| Formula | Symmetry | Case | Functional | Remark | Result |
|---|---|---|---|---|---|
| Ba4In15Ni5Au4 | P-6m2, No. 187 | - | ML-r2SCAN | - | resistivity ρ at 300 K 30.4 uOhm cm |
| Pd (palladium) | - | dilute Si impurity | ML-r2SCAN | - | dissolution energy from the elemental solute -1.83 eV |
| NdTiTaO6 | Pna2_1, No. 33 | - | ML-r2SCANh | - | electronic contribution to the dielectric constant 4.92 |
| Rh4Ni2Al3 | Pm-3m, No. 221 | - | ML-r2SCAN | - | predicted band gap 0.00 eV |
| K4BaSb2 | F222 | Sb and K on each other's sites, charge: 0 | ML-r2SCAN+rVV10 | - | energy required to interchange two atoms on nearby lattice sites 2.58 eV |
| AlAs0.75Sb0.25/MgS on Ge(110) | - | - | ML-HSE06 + SOC | this method failed a lab check | electron barrier from AlAs0.75Sb0.25 into MgS 0.35 eV |
| ordered Rb0.75Li0.25Cl | R-3c, No. 167 | - | ML-r2SCAN+rVV10 | - | predicted band gap 5.45 eV |
| Be2TlGe2N5 | R-3m | - | ML-r2SCAN | - | predicted band gap 0.74 eV |
| TiMn14Co2Tc15O48 | P2_1/c, No. 14 | - | ML-r2SCAN+U | - | formation energy from the elements -1.90 eV atom⁻¹ |
| CuPtPS2(010) slab | Cmc2_1, No. 36 | from the bulk band edges | ML-r2SCAN | - | ionisation energy 4.75 eV |
| amorphous Ge50Se35Si15 | - | - | ML-r2SCAN+rVV10 | a learned potential made the glass | Young's modulus 46.7 GPa |
| LiGdS2 | R-3m, No. 166 | - | ML-r2SCAN+rVV10 | - | bulk modulus B0 51.5 GPa |
| Ga6Sb2P3N(100) slab | I4/m, No. 87 | - | ML-RPBE | - | *OH adsorption energy ΔE from RPBE -0.20 eV |
| film of ditantalum nitride (0001) (P-31m) on cadmium selenide (10-10) (P6_3mc) | - | - | ML-r2SCAN+rVV10 | this method failed a lab check | work of separation 2.35 J/m² |
| Rb3KCu2Sb2 | Pm | Rb vacancy | ML-r2SCAN with HSE06 band edges | further charges may be stable | transition level ε(+/0) measured from the VBM 0.10 eV |
| La3PtTe2(110) slab | I4/mmm, No. 139 | - | ML-r2SCAN+rVV10 | - | E_vac − EF 3.02 eV |